Properties predicted by machine learning for real and hypothetical materials

Sr2LaFe2GaO8 (Pm) by ML-r2SCAN+U -> effective hole mass 1.15 m_e
K4HCl3 (Cmmm) by ML-r2SCAN+rVV10 -> effective hole mass 10.0 m_e
K3LiRhO4 (C2/c) by ML-DFT-r2SCAN -> effective hole mass 23.6 m_e
RuInAlF6 (Imma) by ML-DFT-r2SCAN -> effective hole mass 10.5 m_e